| Crystal | Symmetry | Functional | mh [m_e] |
|---|---|---|---|
| NiMoF6 | R-3 | ML-r²SCAN+U | 15 |
| C4Li6N2O | Fdd2 | ML-r²SCAN+rVV10 | 2.3 |
| Sr2VO7As | Cm | ML-r²SCAN | 7 |
| TiCsSbS5 | P-1 | ML-r²SCAN+rVV10 | 1.5 |
| B13H12CdN8 | P-1 | ML-r²SCAN+rVV10 | 5 |
| WLi2Cl6 | R-3 | ML-r²SCAN+U+rVV10 | 4 |
| TlCs4SbBr12 | I4_1/amd | ML-r²SCAN+rVV10 | 2.2 |
| W2Ni2Ca2SrBaO12 | F-43m | ML-r²SCAN+U | 2.4 |
| Sc2Mg3Gd2O9 | R3 | ML-r²SCAN | 4 |
| Sr4Li3GaAs2Se4 | C2/c | ML-r²SCAN+rVV10 | 0.7 |
| Ca4As2S | Fd-3m | ML-r²SCAN+rVV10 | 3.0 |
| W2Mn3Y3K7Cl30 | P-1 | ML-r²SCAN+U+rVV10 | 14 |
| AlSrSiN3 | Pmc2_1 | ML-r²SCAN | 1.3 |
| V3Mg2Cu2LiO12 | C2/c | ML-r²SCAN | 14 |
| Nb5NaK4O15 | Pm | ML-r²SCAN | 2.7 |
| BaOHF | P2_1/c | ML-r²SCAN+rVV10 | 8 |